Estimated by a model fitted to DFT

film of cubic TiN(100) on tetragonal TaAs(001) by ML-predicted r2SCAN+rVV10 => work of separation 2.88 J/m2
Fm-3m Ca(110) on I4/mmm BaO2(001) by ML-predicted r2SCAN+rVV10 (remark: this method failed a lab check: work of separation) => work of separation 3.01 J/m2
film of hexagonal V₂AlC(0001) on cubic RbH(110) by ML-predicted r2SCAN+rVV10 (remark: this method failed a lab check: work of separation) => work of separation 1.31 J/m2
film of hexagonal YCu₅(10-10) on cubic Cu₃NbS₄(100) by ML-predicted r2SCAN+rVV10 (remark: this method failed a lab check: work of separation) => work of separation 1.97 J/m2
film of B2 TbZn(100) on orthorhombic Ni₂Si(101) by ML-predicted r2SCAN+rVV10 => work of separation 3.71 J/m2
film of hexagonal V₂AlC(0001) on orthorhombic MoO₃(100) by ML-predicted r2SCAN+rVV10 (remark: this method failed a lab check: work of separation) => work of separation 3.29 J/m2
F-43m ZnS(100) on P63mc PbI2(0001) [4H polytype] by ML-predicted r2SCAN+rVV10 => work of separation 0.25 J/m2
film of cubic ScAl₃(100) on B3 BeTe(110) by ML-predicted r2SCAN+rVV10 (remark: this method failed a lab check: work of separation) => work of separation 0.81 J/m2
film of tetragonal Hf₂Si(001) on cubic LaPt₂(111) by ML-predicted r2SCAN+rVV10 => work of separation 3.39 J/m2
film of trigonal AgScSe₂(10-10) on hexagonal WSe₂(0001) by ML-predicted r2SCAN+rVV10 => work of separation 0.26 J/m2
film of hexagonal Zn(10-10) on orthorhombic CaCl₂(110) by ML-predicted r2SCAN+rVV10 (remark: this method failed a lab check: work of separation) => work of separation 0.26 J/m2
film of MAX-phase Ti₂GaN(0001) on orthorhombic CsO(011) by ML-predicted r2SCAN+rVV10 (remark: this method failed a lab check: work of separation) => work of separation 0.39 J/m2
film of orthorhombic GeAsSe(001) on B1 CdO(100) by ML-predicted r2SCAN+rVV10 => work of separation 0.4 J/m2
Pm-3n Nb3Sn(100) on I4/mmm WSi2(110) by ML-predicted r2SCAN+rVV10 => work of separation 3.64 J/m2
film of rhombohedral Bi₂Te₃(0001) on cubic SrSe(100) by ML-predicted r2SCAN+rVV10 => work of separation 0.3 J/m2
film of bcc Cr(100) on rhombohedral GeSb₂Te₄(0001) by ML-predicted r2SCAN+rVV10 (remark: this method failed a lab check: work of separation) => work of separation 1.73 J/m2